Rough figures, taken from calculations and perturbed at random

approximate hybrid DFT (HSE06) predicts that the Mg-vacancy pair (Mg_{Hf}–V_{O}) in ferroelectric orthorhombic hafnium(IV) oxide (remark: the host may rearrange around Mg_Hf–v_O(+2); the host may rearrange around Mg_Hf(0)) has a binding energy (positive if they attract) (Mg_Hf(0) + v_O(+2) → Mg_Hf–v_O(+2)) of 1.94 eV. approximate hybrid DFT (HSE06) predicts that the Hf-Sc pair (Hf_{Zr}–Sc_{Zr}) in baddeleyite (zirconium(IV) oxide) has a binding energy (positive if they attract) (between neutral defects) of 0.36 eV. approximate hybrid DFT (HSE06) gives the Mg-Zn pair (Mg_{Ga}–Zn_{Ga}) in gallium mononitride (GaN) a binding energy (positive if they attract) (Mg_Ga(-1) + Zn_Ga(-1) → Mg_Ga–Zn_Ga(-2)) of -0.67 eV. approximate hybrid DFT (HSE06) gives Ca on Ga's site next to interstitial H in beta-Ga2O3 (space group C2/m) a binding energy (positive if they attract) (Ca_Ga(-1) + H_i(+1) → Ca_Ga–H_i(0)) of 0.8 eV. approximate hybrid DFT (HSE06) gives the Sb-N pair (Sb_{Si}–N_{i}) in elemental silicon (Si) a binding energy (positive if they attract) (Sb_Si(+1) + N_i(-1) → Sb_Si–N_i(0)) of 0.55 eV. approximate hybrid DFT (HSE06) gives the Be-O pair (Be_{Si}–O_{i}) in 4H-carborundum (remark: Be_Si–O_i can rearrange into a lower defect) a binding energy (positive if they attract) (Fermi level at the valence band's top) of 2.12 eV. approximate hybrid DFT (HSE06) gives the As-vacancy pair (As_{B}–V_{B}) in cubic boron monoarsenide a binding energy (positive if they attract) (As_B(+1) + v_B(-1) → As_B–v_B(0)) of 1.88 eV. approximate hybrid DFT (HSE06) predicts that the B-H pair (B_{Si}–H_{i}) in alpha-quartz silicon(IV) oxide has a binding energy (positive if they attract) (B_Si(0) + H_i(+1) → B_Si–H_i(+1)) of 0.83 eV. approximate hybrid DFT (HSE06) gives the Cl-Ga pair (Cl_{O}–Ga_{Al}) in α-aluminum(III) oxide (space group R-3c) (remark: some electrons of Ga_Al(-2) may be the host's own) a binding energy (positive if they attract) (Cl_O(+1) + Ga_Al(-2) → Cl_O–Ga_Al(-1)) of 2.02 eV. approximate hybrid DFT (HSE06) predicts that the Li-Sn pair (Li_{Zn}–Sn_{Zn}) in zinc monoxide (ZnO) (remark: Li_Zn probably holds its hole too weakly here) has a binding energy (positive if they attract) (Li_Zn(-1) + Sn_Zn(+2) → Li_Zn–Sn_Zn(+1)) of 1.42 eV. approximate hybrid DFT (HSE06) predicts that Zr on La's site next to a vacancy of O in hexagonal La2O3 (space group P-3m1) has a binding energy (positive if they attract) (Zr_La(-1) + v_O(-2) → Zr_La–v_O(-3)) of 1.21 eV. approximate hybrid DFT (HSE06) predicts that the Y-H pair (Y_{Ge}–H_{i}) in α-quartz germanium(IV) oxide (remark: Y_Ge can rearrange into a lower defect) has a binding energy (positive if they attract) (Fermi level at mid-gap) of 1.57 eV. approximate hybrid DFT (HSE06) gives the N-vacancy pair (N_{O}–V_{Mg}) in magnesium monoxide (MgO) (remark: N_O–v_Mg can rearrange into a lower defect) a binding energy (positive if they attract) (N_O(-1) + v_Mg(-2) → N_O–v_Mg(-3)) of -2 eV. approximate hybrid DFT (HSE06) gives the Ga-Sn pair (Ga_{As}–Sn_{Ga}) in gallium monoarsenide (GaAs) (remark: Ga_As–Sn_Ga(0) can rearrange into a lower defect) a binding energy (positive if they attract) (between neutral defects) of 2.26 eV. approximate hybrid DFT (HSE06) gives the W-H pair (W_{Hf}–H_{i}) in hafnium zirconate (HfZrO4) (space group Pc) (ordered mixed crystal) a binding energy (positive if they attract) (W_Hf(0) + H_i(-1) → W_Hf–H_i(-1)) of 0.07 eV. approximate hybrid DFT (HSE06) predicts that the Ga-H pair (Ga_{Al}–H_{i}) in aluminium nitride (AlN) has a binding energy (positive if they attract) (Fermi level at the valence band's top) of 0.29 eV. approximate hybrid DFT (HSE06) gives F on O's site next to Mg on Ti's site in rutile TiO2 (space group P42/mnm) (remark: sensitive to the host's soft mode) a binding energy (positive if they attract) (Fermi level at the host's own trapped electron's level) of 0.32 eV. approximate hybrid DFT (HSE06) gives the Mo-Si pair (Mo_{In}–Si_{In}) in bixbyite diindium trioxide a binding energy (positive if they attract) (between neutral defects) of -0.24 eV. approximate hybrid DFT (HSE06) predicts that F on O's site next to W on In's site in InGaZnO4 (space group P2/m) (an ordered alloy) (remark: F_O–W_In(+4) may not be converged; W_In(+3) may not be converged) has a binding energy (positive if they attract) (F_O(+1) + W_In(+3) → F_O–W_In(+4)) of -1 eV. approximate hybrid DFT (HSE06) predicts that C on N's site next to a vacancy of N in beta-Si3N4 (space group P63/m) has a binding energy (positive if they attract) (between neutral defects) of 2.96 eV. approximate hybrid DFT (HSE06) gives the Ca-H pair (Ca_{Y}–H_{i}) in cubic yttrium sesquioxide (remark: the host may rearrange around Ca_Y(+1)) a binding energy (positive if they attract) (Fermi level at the host's own trapped hole's level) of 0.28 eV. approximate hybrid DFT (HSE06) gives the Sn-H pair (Sn_{Ge}–H_{i}) in zinc blende SiGe (space group F-43m) (ordered mixed crystal) (remark: Sn_Ge(0) can rearrange into a lower defect) a binding energy (positive if they attract) (between neutral defects) of 0.33 eV.